Estimates for ideal, clean interfaces

surrogate r2SCAN+rVV10 gives cubic LaMg2(111)/trigonal TiSe2(0001) a work of interfacial separation of 1.99 J/m^2. surrogate r2SCAN+rVV10 gives F-43m ZnTe(100) on I-42d MgSiAs2(101) a work of interfacial separation of 1.06 J/m^2.